monoclinic ZnSiAsP (Cc, #9), Zn-site Gd by ML-r2SCAN with HSE06 band edges (remark: further charges may be stable; 4f levels left out) => (+/0) donor level below the conduction band 0.08 eV
BaAs2 (Pc), Te on As's site by ML-DFT-HSE06 (remark: further charges may be stable) => (+/0) donor level below the conduction band 0.18 eV